Estimates for ideal, clean interfaces

crystal & method & remark & result \\
\hline
MoP(10-11)/V(110) & ML-estimated r2SCAN+rVV10 & - & work per unit area to separate the interface into two free surfaces 5.07 J/m² \\
TiAl(101) on Ta-ended TaN(10−11) (tungsten carbide structure) & ML-estimated r2SCAN+rVV10 & this method has passed no lab check, and failed one on pairs that react & reversible work per unit area to separate the interface into two free surfaces 3.91 J/m² \\
Ho(0001)/CoGe(100) & ML-estimated r2SCAN+rVV10 & - & work per unit area to separate the interface into two free surfaces 3.6 J/m² \\
RuO2(110)/YNiSb(110) & ML-estimated r2SCAN+rVV10 & this method failed a lab check: work of separation & work per unit area to separate the interface into two free surfaces 2.83 J/m² \\
TmTl(110)/Ta3AlC2(0001) & ML-estimated r2SCAN+rVV10 & - & work per unit area to separate the interface into two free surfaces 3.13 J/m² \\
Al(111)/NdHg(110) & ML-estimated r2SCAN+rVV10 & - & work per unit area to separate the interface into two free surfaces 1.82 J/m² \\
Os(0001) on WSi2(110) (molybdenum disilicide structure) & ML-estimated r2SCAN+rVV10 & this method has passed no lab check, and failed one on pairs that react & reversible work per unit area to separate the interface into two free surfaces 4.88 J/m² \\
Zr3AlN(001)/PbCl2(001) & ML-estimated r2SCAN+rVV10 & this method failed a lab check: work of separation & work per unit area to separate the interface into two free surfaces 1.61 J/m² \\
Pnma NiSi(001) on P63mc CdBr2(0001) & ML-estimated r2SCAN+rVV10 & this method failed a lab check: work of separation & work per unit area to separate the interface into two free surfaces 0.3 J/m² \\
Ni3Sn4(001)/CrGeTe3(0001) & ML-estimated r2SCAN+rVV10 & this method failed a lab check: work of separation & work per unit area to separate the interface into two free surfaces 0.61 J/m² \\
P63/mmc Dy(10-10) on I41/amd TiO2(112) & ML-estimated r2SCAN+rVV10 & this method failed a lab check: work of separation & work per unit area to separate the interface into two free surfaces 2.71 J/m² \\
V2AlC(0001)/CuInTe2(110) & ML-estimated r2SCAN+rVV10 & this method failed a lab check: work of separation & work per unit area to separate the interface into two free surfaces 2.53 J/m² \\
C2/m NbAs2(20-1) on Fm-3m La(100) & ML-estimated r2SCAN+rVV10 & - & work per unit area to separate the interface into two free surfaces 3.07 J/m² \\
Ti2AlN(10-10)/ScPO4(100) & ML-estimated r2SCAN+rVV10 & this method failed a lab check: work of separation & work per unit area to separate the interface into two free surfaces 0.65 J/m² \\
Pt2Te3(0001)/V(110) & ML-estimated r2SCAN+rVV10 & - & work per unit area to separate the interface into two free surfaces 2.2 J/m² \\
Cd(0001) on V-ended V2AlC(0001) (211 MAX structure) & ML-estimated r2SCAN+rVV10 & this method has passed no lab check, and failed one on pairs that react & reversible work per unit area to separate the interface into two free surfaces 2.63 J/m² \\
Rh(001) on Mg-ended MgB2(0001) (aluminium diboride structure) & ML-estimated r2SCAN+rVV10 & this method has passed no lab check, and failed one on pairs that react & reversible work per unit area to separate the interface into two free surfaces 4.33 J/m² \\
Ir3Si4(100)/CuSbS2(001) & ML-estimated r2SCAN+rVV10 & this method failed a lab check: work of separation & work per unit area to separate the interface into two free surfaces 2.07 J/m² \\
P6/mmm AlB2(0001) on Pm-3m FeNi3(100) & ML-estimated r2SCAN+rVV10 & - & work per unit area to separate the interface into two free surfaces 5.02 J/m² \\
SiO2(001) [P4_12_12]/Pb3O4(100) & ML-estimated r2SCAN+rVV10 & - & work per unit area to separate the interface into two free surfaces 1.83 J/m² \\
BaCl2(100)/cubic GaN(100) & ML-estimated r2SCAN+rVV10 & - & work per unit area to separate the interface into two free surfaces 1.6 J/m² \\
P42/mnm RuO2(100) on Cmcm NbB(111) & ML-estimated r2SCAN+rVV10 & - & work per unit area to separate the interface into two free surfaces 4.2 J/m² \\
Sr2Nb2O7(010)/TlBr(110) & ML-estimated r2SCAN+rVV10 & - & work per unit area to separate the interface into two free surfaces 0.68 J/m² \\
CaO2(001)/K2PtS2(001) & ML-estimated r2SCAN+rVV10 & - & work per unit area to separate the interface into two free surfaces 0.45 J/m² \\